Output of a DFT surrogate for real and hypothetical materials (not calculations).

Crystal; Space group; System; Theory; Result
glassy La₀.₆₇Lu₀.₂₂Si₀.₁₁O₁.₅₅₅; -; -; an ML model of a learned potential; density 5.69 g/cm³
In25Co22Pd33; P3m1; (01-13) surface; ML-DFT-r2SCAN; surface energy 1.23 J/m²